Estimates, from a fitted model

Columns: ML-estimated static dielectric constant; ML-estimated bulk modulus B [gigapascals]; ML-estimated thermal conductivity κ [W/(m K)]; ML-estimated band gap E_g [eV]; ML-estimated rigidity modulus [GPa]
AgTa₀.₂Nb₀.₈O₃: 209 149 1.27 2.78 61
PbSn₀.₄Ti₀.₆O₃ (P4mm): 713 101 2.23 3.33 49.5
Sr₂Mg₀.₂Ge₂Zn₀.₈O₇: 8.9 90 2.16 4.99 37.8
CKNO₇Si₃: 5.1 44.1 1.98 6.82 29.7
EuCl2.88F0.12: 8.3 36.2 1.37 3.16 15.6
KP2H5O8 (P-1): 5.3 25.6 1.32 7.46 14.3
Eu₂O₅Zn₂: 15.9 137 4.55 3.22 54
CuI2: 7.9 17.6 1.48 1.48 8.8
EuO₃S (Pnma): 10.1 83 3.50 2.77 38.4
Ca2SnN2: 17.3 75 3.98 1.03 45.4
Ge₄O₇ (P-1): 8.6 60 9.6 4.35 36.8
BTiTaO6: 37.0 160 4.82 3.34 89
BaCoO₇V₂: 11.3 60 1.83 1.77 32.2
Fe₂.₂₇Ti₀.₇₃O₄: 21.1 155 3.51 1.09 52
DyTaN2O: 79 211 4.38 2.00 129
CsO₃Sb (Pm-3m): 13.2 86 4.93 3.24 52
LaTiBr3: 10.8 26.2 0.83 0.94 13.4
LiNiAsO4 (Cmcm): 8.4 99 4.64 4.24 59
AlIO₄: 8.0 40.7 2.04 4.37 28.4
O₃.₀₂₁Tl₁.₉₂Zr₀.₀₈: 20.9 141 2.49 2.27 36.7
Ca₃LaO₁₂Ta₃: 31.0 134 1.45 4.57 72
As₄B₂Zn₃: 13.7 74 6.1 1.42 46.4
O₆SbTiY: 17.9 151 4.91 3.49 72
SrNi₀.₉₅Co₀.₀₅OS: 13.9 64 2.36 1.08 31.5
Cd₀.₈₉Mn₀.₁₁P₂ (I4₁22): 14.8 59 3.05 1.37 28.8
PbSn₀.₄₁Ti₀.₅₉O₃: 720 103 2.13 3.33 50
FeLiO₄Si: 10.3 115 5.4 2.81 61
Ca0.14Sr0.86MnO3: 48.9 142 2.64 2.16 82
BaHfO₇Si₂ (C2): 9.7 110 2.21 6.65 53
Ga4Sb3P: 15.1 65 7.9 0.94 37.7
B₃Ca₄S₁₀Y: 10.8 48.8 1.41 3.20 23.8
Cd₀.₉₈Zn₀.₀₂As₂: 17.1 44.5 1.96 1.01 21.0